However they are worded, all statements below give machine-learned estimates of the named method's results, not calculations or measurements. Some random noise has been added.

Note on a single Cu interstitial and Co on the Si sublattice on neighbouring sites in SiGe (F-43m): association energy (energy released on pairing, with all species neutral) with estimated HSE06 is about 2.0 eV.
Evaluating the pair dissociation energy (energy needed to split the neutral pair into isolated neutral defects) for a single B interstitial and the Ag_Si substitutional defect side by side in SiGe, ordered as zinc blende (the real alloy is random) with estimated HSE06 gives about 2.8 eV.
In this work, the pair binding strength (energy by which the neutral pair lies below its separate neutral constituents) for the 1NN complex of interstitial Ru with the C-on-Si substitution in SiGe, ordered as zinc blende (the real alloy is random) at the estimated HSE06 level is 0.0 eV.
The estimated HSE06 result for the neutral-state binding energy of a defect pair in Ge with Re at a site normally held by Ge next to a single Ta interstitial is 2.6 eV.
With estimated HSE06, the defect binding energy (pair and separate parts all uncharged, positive means bound) for the nearest-neighbour configuration of interstitial H and B on the Ge sublattice in SiGe is about 1.7 eV.
The estimated HSE06 pairing energy (isolated neutral defects minus neutral pair, positive if bound) for a single Si vacancy immediately neighbouring Li at an interstitial site in SiGe (F-43m) is about 1.6 eV.
In the case of the S_i defect paired with Y substituting for Ge at nearest-neighbour distance in germanium, the neutral-pair binding energy (positive when the pair is more stable than its separate neutral parts) from estimated HSE06 is 1.8 eV.
Estimated binding energy (drop in energy from two distant neutral defects to one neutral pair) for the nearest-neighbour pair of the Co interstitial and F occupying one Si site in SiGe (F-43m) (estimated HSE06): 2.48 eV.
